Machine-learning estimates, not calculations

surrogate r²SCAN+rVV10 gives a Pnma IrGe (011)/Pm-3m VRh3 (100) stack a separation work of 4.06 J/m².

surrogate r²SCAN+rVV10 gives a P-6m2 NbN (10-12)/Pnma Ni2Ge (001) stack a separation work of 4.21 J/m².

surrogate r²SCAN+rVV10 gives P4/mmm TiAl(101) on P4/nmm NdOCl(001) (remark: this method failed a lab check: work of separation) a separation work of 0.51 J/m².

surrogate r²SCAN+rVV10 predicts that a Pm-3m CoAl (100)/Fd-3m NdPt2 (100) stack has a separation work of 4.41 J/m².

surrogate r²SCAN+rVV10 gives I4/mcm Hf2Si(001) on Fd-3m LaPt2(111) a separation work of 3.39 J/m².

surrogate r²SCAN+rVV10 predicts that a P6222 NbGe2 (0001)/Fm-3m SrCl2 (111) stack (remark: this method failed a lab check: work of separation) has a separation work of 1.05 J/m².

surrogate r²SCAN+rVV10 gives Ta(110) on Si-ended Mo5Si3(110) (W5Si3 structure) (remark: this method has passed no lab check, and failed one on pairs that react) an ideal work of separation (W_sep) of 4.51 J/m².

surrogate r²SCAN+rVV10 predicts that a Pm-3m VTc (111)/I4/mmm Bi2O2Se (103) stack (remark: this method failed a lab check: work of separation) has a separation work of 2.6 J/m².

surrogate r²SCAN+rVV10 gives an I4/mmm Sr4As2O (001)/P63/mmc SrIn2P2 (0001) stack a separation work of 1.14 J/m².

surrogate r²SCAN+rVV10 predicts that Fm-3m LiF(100) on Pbca PdSe2(001) has a separation work of 0.26 J/m².

surrogate r²SCAN+rVV10 gives a Pm-3m VTc (110)/P63mc AlN (10-10) stack (remark: this method failed a lab check: work of separation) a separation work of 2.75 J/m².

surrogate r²SCAN+rVV10 predicts that Im-3m Ta(100) on Fd-3m Si(100) (remark: this method failed a lab check: work of separation) has a separation work of 4.43 J/m².

surrogate r²SCAN+rVV10 predicts that a R32 Ni3S2 (01-12)/Cmcm ScGe (010) stack has a separation work of 2.86 J/m².

surrogate r²SCAN+rVV10 gives Pnma Cr3C2(001) on Pnma MgB4(001) (remark: this method failed a lab check: work of separation) a separation work of 4.85 J/m².

surrogate r²SCAN+rVV10 predicts that a P63/mmc Tm (10-10)/P63/mmc Ta2GaC (0001) stack has a separation work of 3.7 J/m².

surrogate r²SCAN+rVV10 gives an I4/mmm Tb2O2Te (102)/P-3m1 ThCu2P2 (10-11) stack a separation work of 1.13 J/m².

surrogate r²SCAN+rVV10 gives a P6/mmm TaB2 (0001)/P21/c Pd7Se2 (10-1) stack a separation work of 4.57 J/m².

surrogate r²SCAN+rVV10 gives a Fm-3m Ag (110)/P4/mmm TiAl (110) stack a separation work of 2.45 J/m².

surrogate r²SCAN+rVV10 gives an I4/m Ti5Te4 (110)/P21/c La2SiO5 (100) stack (remark: this method failed a lab check: work of separation) a separation work of 0.71 J/m².

surrogate r²SCAN+rVV10 gives Fm-3m TiC(100) on P4/mmm TiAl(101) a separation work of 2.92 J/m².

surrogate r²SCAN+rVV10 gives a Fd-3m Si (100)/P-3m1 Nd2O3 (0001) stack a separation work of 1.32 J/m².

surrogate r²SCAN+rVV10 predicts that Fm-3m Li2Se(111) on R-3m Bi2GeTe4(0001) has a separation work of 0.29 J/m².

surrogate r²SCAN+rVV10 gives Cmcm ScSi(010) on Fm-3m Ag(100) a separation work of 1.87 J/m².

surrogate r²SCAN+rVV10 gives I41/amd Sn(100) on Cmcm YGe(010) a separation work of 1.57 J/m².

surrogate r²SCAN+rVV10 gives P4/mbm Mo3B2(100) on Fm-3m YSe(100) a separation work of 2.35 J/m².

surrogate r²SCAN+rVV10 predicts that a Pm-3m TlCl (100)/P63/mmc SrCuAs (10-10) stack has a separation work of 0.46 J/m².

surrogate r²SCAN+rVV10 gives a Fm-3m Co (100)/P4/mmm MnPd (001) stack a separation work of 4.4 J/m².

surrogate r²SCAN+rVV10 gives a Pm-3m LaSn3 (111)/P63/mmc InGaO3 (10-10) stack (remark: this method failed a lab check: work of separation) a separation work of 1.34 J/m².

surrogate r²SCAN+rVV10 gives a Sr (001)/Sr-ended SrMoO3 (001) (cubic perovskite structure) stack (remark: this method has passed no lab check, and failed one on pairs that react) an ideal work of separation (W_sep) of 0.68 J/m².

surrogate r²SCAN+rVV10 gives a Pnma YAlO3 (001)/Fm-3m PbSe (110) stack a separation work of 0.76 J/m².

surrogate r²SCAN+rVV10 predicts that a P-3m1 HfTe2 (0001)/F-43m BeTe (110) stack (remark: this method failed a lab check: work of separation) has a separation work of 0.19 J/m².

surrogate r²SCAN+rVV10 gives I4/mmm In(101) on R-3m Sb(0001) a separation work of 0.5 J/m².